Output of a DFT surrogate for possibly hypothetical materials (not simulated directly).

We ran ML-DFT-r2SCAN on Dy2O2(CN2) (P-3m1) (remark: without LO-TO splitting) and found that its highest zone-center phonon frequency is 2153 cm⁻¹.

We ran ML-DFT-r2SCAN on Sc2NiAgAsS (F-43m) (remark: without LO-TO splitting) and found that its highest zone-center phonon frequency is 312 cm⁻¹.